# A fitted model's guesses for possibly hypothetical materials (not calculations)

Formula  Symmetry  System  Theory  Remark  Result
GaSb/InP0.5As0.5 heterostructure on InP(001)  -  -  ML-HSE06 + spin-orbit coupling  this method failed a lab check  E_v(GaSb) - E_v(InAs0.5P0.5) 1.0 eV
Au5YAg4  P4/mmm  Y_Ag + Ag_Y antisite pair, charge: 0  ML-r2SCAN  -  defect formation energy E_form of a closely spaced antisite pair 0.8 eV
Pt12Ru3Fe  P4/mmm  -  ML-r2SCAN  -  ω_p 4.2 eV
Pnma CoB(210) on R-3m NaTlO2(10-14)  -  -  ML-r2SCAN+rVV10 with HSE06 band edges  this method failed a lab check  electron Schottky barrier -0.4 eV
Li2BeH4 (lithium tetrahydroberyllate)  Pba2  -  ML-r2SCAN  -  estimated band gap 5.2 eV
RhBiLi4O6  C2  vacancy-mediated O self-diffusion, ion charge: -2, path: the easiest  ML-r2SCAN on a learned potential's paths  -  migration energy barrier 0.9 eV
Zr3TiB2Se2  R-3m  (0001) surface  ML-r2SCAN  -  electron work function 5.0 eV
HgCo4  I4/m  -  ML-r2SCAN  -  bulk modulus B 149 GPa
In2Se3 (indium(III) selenide)  Cc  Mn at the In position  ML-HSE06  further charges may be stable  (−/0) CTL above the VBM 0.2 eV
ZrNi2Ga on 4H-SiC(000-1)  -  -  ML-r2SCAN with HSE06 band edges  this method failed a lab check  electron Schottky barrier 1.3 eV
tungsten in aluminum at 800 K  -  -  ML-r2SCAN  -  GB segregation free energy -0.3 eV
ZnMnB2Se5  P-1  at 300 K  ML-r2SCAN+U  -  κ_lat without phonon-isotope scattering 2.3 W/(m K)
cubic LaPd3(100)/orthorhombic SnS(100) stack  -  -  ML-r2SCAN+rVV10  this method failed a lab check  ideal work of separation (W_sep) 1.7 J/m2
a-Al2O3–MgO–SiO2 (37.9 mol% Al2O3, 49.7 mol% MgO, 12.4 mol% SiO2)  -  -  ML-r2SCAN  a learned potential made the glass  estimated band gap (tail states included) 3.9 eV
Ru2RhRe3B9  P3m1  -  ML-HSE06  -  estimated band gap 0.0 eV
NaSbO3/PbGe0.75Ti0.25O3 heterostructure on BaTiO3(001)  -  -  an ML model of a dielectric-dependent hybrid + spin-orbit coupling  this method failed a lab check  E_c(PbTi0.25Ge0.75O3) - E_c(NaSbO3) 1.2 eV
Be7Zn3Cu20O40  P3m1  Li at the Be position, in the growth that favours it most  ML-r2SCAN with HSE06 band edges  further charges may be stable  defect formation energy at mid-gap 1.1 eV
KLiBiVO5  P4/nmm  -  ML-r2SCAN  without LO-TO splitting  maximum zone-center phonon frequency (no LO-TO splitting) 899 cm⁻¹
1L PtS2/Zr(10-10)  -  -  ML-r2SCAN+rVV10  -  work of adhesion W_adh for rigid separation 6.5 J/m2
1L Bi2Te3/Rh(111)  -  -  ML-r2SCAN+rVV10 with HSE06 band edges  this method failed a lab check  electron Schottky barrier -0.6 eV
RuOBr2 (31-3) surface  Cm  -  ML-r2SCAN+rVV10  -  VBM depth below vacuum 6.0 eV
Ruddlesden-Popper Zn2K3F7  -  -  ML-r2SCAN  -  estimated band gap 5.0 eV
a-Hf0.83Si0.17O0.96N0.69  -  -  ML-r2SCAN+rVV10  a learned potential made the glass  density ρ 8.9 g/cm^3
ZnRu3V2 (103) surface  P4/mmm  -  an ML model of the study of adsorption in HSE06 (starting from r2SCAN's structures)  -  HCOO adsorption energy (HSE06) -2.7 eV